Task: estimate the ML-r2SCAN result for the (201) face of Ti2Mn3C3 (space group P2_1/m).
Answer: surface energy γ 1.89 J m⁻²

Q: What does ML-r2SCAN give for the (001) face of LiAl5S8 (space group P-42m)?
A: The E_vac − E_VBM is 4.95 eV.